Estimates, from a fitted model

Columns: ML-estimated formation enthalpy [eV/atom]; ML-estimated thermal conductivity [W/(m K)]; ML-estimated highest phonon frequency [cm⁻¹]; ML-estimated Debye temperature [K]
NaH2IO, -1.20, 1.17, 2418, 190
Nd2C3N3, -0.86, 4.42, 2241, 330
Yb2Tm3As3O15, -2.96, 4.14, 919, 410
TbGaO3, -3.12, 5.7, 681, 510
Li2H2CrS5, -0.71, 2.15, 1478, 270
Y3Er5, -0.09, 9.6, 140, 200
SiO6, -0.93, 4.09, 1435, 340
TmRu, -0.49, 77, 184, 260
CuV0.25As0.75O5.5H4, -1.19, 2.14, 2782, 400
CaH8SO8, -1.49, 1.06, 3248, 380
Fe5Pd, -0.01, 58, 298, 390
Ce2Zr6Al5, -0.46, 8.4, 340, 310
K2MgPO2F5, -3.15, 1.36, 1036, 390
ZnHN, -0.26, 10.7, 2537, 400
NaDy(MoO4)2, -2.52, 2.77, 911, 340
SeF6, -1.62, 1.47, 836, 150